Surrogate-model predictions (not calculations):

Calculations on Cr2O3 (01-12) with a Ta2C (0001) overlayer, coincidence cell 2 with ML-r2SCAN+rVV10 with HSE06 band edges (remark: this method failed a lab check) yield a Schottky barrier height for electrons of 1.52 eV. With ML-r2SCAN, we obtain for the BeZr/a-ZrO2 interface (remark: a learned potential made the glass) a rigid work of separation of 4.09 J/m2. With ML-r2SCAN+rVV10 with HSE06 band edges, we obtain for K_S in LaVS3 (Fdd2) (optimal growth conditions for forming the defect) (remark: further charges may be stable) a formation energy with the Fermi level at midgap of 2.79 eV. With ML-SCAN, we obtain for Li3TaTe4 (P-43m) an estimated E_gap of 2.13 eV.